Estimates from a network trained on simulations for possibly hypothetical materials (not first-principles results).

When C17H13NOS2 (P-1, No. 2) is calculated with ML-hybrid DFT (HSE06), the predicted band gap is 2.95 eV.

When Mg4Zn2GaPt6 (P21/m, No. 11) is calculated with ML-DFT (r2SCAN), the ρ(300 K) is 6.9 μΩ-cm.

When Li12La2InPd2Pt4 (R-3m, No. 166) is calculated with ML-DFT (r2SCAN), the formation energy is -0.56 eV/atom.

When Si10C9 (C222, No. 21) is calculated with ML-DFT (r2SCAN), the predicted band gap is 1.35 eV.